Machine-learning estimates, not calculations

With estimated HSE06, we obtain for the C_{O}–W_{Hf} complex in m-hafnium oxide an association energy for C_{O}[2-] + W_{Hf}[+] → (C_{O}–W_{Hf})[-] (> 0 is attractive) of 2 eV.